Calculated results with some random noise added

approximate HSE06 predicts that a complex of F substituting for O and N substituting for O in o-HfO2 (Pca21) has an Eb (positive means attraction) for (F_O–N_O)^• from F_O^• + N_O^× of 0.12 eV. approximate HSE06 gives C on O's site next to Ga on Zr's site in monoclinic ZrO2 (P21/c) an Eb (positive means attraction) for (C_O–Ga_Zr)′′′ from C_O′′ + Ga_Zr′ of -0.08 eV.